# Estimates from a network trained on simulations for real and hypothetical materials (not first-principles results)

| Crystal | Symmetry | Case | Functional | Remark | Result |
|---|---|---|---|---|---|
| monoclinic Ca2 Na3 S6 Sb1 | C2/m | point defect Vac_Sb | ML-HSE | further charges may be stable | transition level above valence band (0/-1) 1.39 eV |
| amorphous Hf-B-Zr-O (cation ratio Hf:B:Zr = 66:24:10) | - | - | ML-r2SCAN with HSE06's shift | a learned potential made the glass; this method failed a lab check | predicted Tauc gap 5.49 eV |
| Cd in the Cu matrix (T = 400 K) | - | - | ML-r²SCAN | - | free energy of segregation to grain boundaries -0.52 eV |
| orthorhombic C36H34N2 | Aea2 | - | ML-r2SCAN+rVV10 | - | mean electron mass 4.6 electron masses |
| tetragonal Be1 O8 Si1 Ta2 | I-4m2 | - | ML-HSE | - | predicted band gap 4.78 eV |
| Pmn21 Ag3PS4(010) on R-3 Ba2BiSbO6(11-20) | - | - | ML-r2SCAN+rVV10 | this method failed a lab check | work of separation 0.60 J/m² |
| amorphous Si-Al-Ge-O (cation ratio Si:Al:Ge = 54:31:15) | - | - | ML-r2SCAN+rVV10 | a learned potential made the glass | Young's modulus 73 GPa |
| tetragonal Cu1 Rh3 | I4/mmm | - | ML-GGA-PBEsol | - | resistivity at 300 K 16.9 μΩ cm |